Surrogate-model predictions for materials that may not exist (not simulated directly)

[ML-r2SCAN+rVV10] B5H11C2S2N4 (C2/c, No. 15): elastic stiffness constant C13 = 12 GPa
[ML-r²SCAN] Zr6MgTe2 (Cm): elastic stiffness constant C13 = 61 GPa
[ML-r2SCAN+U] NaSr3MoO6 (C2/c): elastic stiffness constant C13 = 60 GPa
[ML-r²SCAN] Li14CuSi21Ni2Pt9 (P6_3/mmc, No. 194): elastic stiffness constant C13 = 61 GPa
[ML-r²SCAN] ScPtGe3 (I4mm): elastic stiffness constant C13 = 83 GPa
[ML-r²SCAN] Si4CrRh5 (P4/mmm, No. 123): elastic stiffness constant C13 = 165 GPa
[ML-r2SCAN+rVV10] HfTe3 (P2_1/m, No. 11): elastic stiffness constant C13 = 15 GPa
[ML-r²SCAN] ErNiBi4 (Cmcm, No. 63): elastic stiffness constant C13 = 48 GPa
[ML-r²SCAN] Ca8Au2Sb (C2/m, No. 12): elastic stiffness constant C13 = 20 GPa
[ML-r²SCAN] Mn3O (P6_322, No. 182): elastic stiffness constant C13 = 47 GPa
[ML-r²SCAN] LiFeS2 (I4_1/amd, No. 141): elastic stiffness constant C13 = 30 GPa
[ML-r²SCAN] TiPt4Zn5 (P4/mmm, No. 123): elastic stiffness constant C13 = 156 GPa
[ML-r²SCAN] Ga10Te6As3P3 (P2_1, No. 4): elastic stiffness constant C13 = 28 GPa
[ML-r²SCAN] HfCoB4Ir5Ru2 (P4/mmm, No. 123): elastic stiffness constant C13 = 207 GPa
[ML-r²SCAN] Na3Ti3Zn4Ru3Rh3 (R-3m): elastic stiffness constant C13 = 43 GPa
[ML-r2SCAN+rVV10] Ge16H12Np3N2O16 (P-1, No. 2): elastic stiffness constant C13 = 17 GPa